Surrogate-model predictions

One Al atom in place of a host Si atom as a nearest neighbour of one Zn atom in place of a host Si atom in beta-Si3N4 was studied in ML-HSE06 (remark: shallow levels aren't counted), where its energy of the -1/-2 transition above the valence band top equals 1.32 eV.

The Fe_C-V_C pair in TaC in Fm-3m (rock-salt) was studied in estimated r2SCAN, where its kinetic barrier to long-range diffusion equals 3.93 eV.

A nearest-neighbor pair of interstitial K and interstitial H in bixbyite Y2O3 was studied in ML-predicted HSE06 (remark: shallow levels aren't counted), where its position of the +2/0 level above the VBM equals 3.17 eV.

Within ML-HSE06, a complex of an In atom occupying a Hf site and Nb substituting for Hf in monoclinic HfO2 in P21/c is found to have a binding energy of the neutral pair of 3.52 eV.

Within surrogate HSE06, a complex of an extra, interstitial Cl atom and a Mn atom at an interstitial site in silicon (remark: shallow levels aren't counted) is found to have a location of ε(+1/0) above the valence band edge of 0.75 eV.

Within surrogate HSE06, a Sn_Ga substitution next to an extra, interstitial iron atom in wurtzite GaN is found to have a binding energy for Sn_Ga(+1) + Fe_i(+1) → Sn_Ga–Fe_i(+2) of -0.59 eV.

The 1NN complex of interstitial Li with one F atom in an interstitial position in α-Al2O3 was studied in surrogate HSE06, where its binding energy of the pair in charge state +2 equals -0.02 eV.

The N_O-F_i complex in rutile SnO2 was studied in surrogate HSE06, where its binding energy (Fermi level at the conduction band's bottom) equals -0.25 eV.

The As interstitial, q = -1 in YOF (rhombohedral) was studied in ML-r2SCAN, where its migration barrier equals 1.16 eV.

Within estimated r2SCAN, the +1 state of diffusing As interstitials in BeO (wurtzite) is found to have a migration barrier of 1.35 eV.

Within ML-predicted HSE06, N on O's site next to P on O's site in beta-Ga2O3 in C2/m (remark: shallow levels aren't counted) is found to have an energy of the 0/-2 transition below the conduction band bottom of 0.56 eV.

As migration by the interstitial mechanism in WSe2 in P63/mmc (bulk 2H, charge +1) was studied in ML-predicted r2SCAN, where its hopping barrier for long-range diffusion equals 0.97 eV.

Mobile interstitial K carrying total charge +1 in litharge-type SnO was studied in ML-predicted HSE06, where its migration barrier equals 0.53 eV.

Within ML-predicted HSE06, a complex of substitutional Sc on the B sublattice and a Cr interstitial in bulk hexagonal BN (remark: shallow levels aren't counted) is found to have an energy of the +2/+1 transition above the valence band top of 1.64 eV.

Within ML-estimated r2SCAN, interstitially diffusing Nb [+3] in zinc-blende GaP is found to have a migration barrier of 1.67 eV.

A complex of substitutional Ta on the In site and Sc occupying one In site at nearest-neighbour separation in bixbyite In2O3 was studied in surrogate HSE06, where its binding energy (positive if they attract) (Fermi level at mid-gap) equals 0.15 eV.